Learned estimates of DFT results (not first-principles results)

Within ML-DFT-r2SCAN, amorphous Si84Hf16 oxynitride with 44% N (remark: a learned potential made the glass) is found to have a static dielectric constant of 7.8.
cubic GaN(110) with a SiGe(110) overlayer was studied in ML-r2SCAN+rVV10 (remark: this method failed a lab check), where its work of separation equals 2.37 J/m².
CuScO₂(10-10) with a bcc W(110) overlayer was studied in ML-r2SCAN+rVV10 (remark: this method failed a lab check), where its work of separation equals 2.10 J/m².
Y3Ni6Al2 (Im-3m) was studied in ML-DFT-r2SCAN, where its shear modulus equals 59 GPa.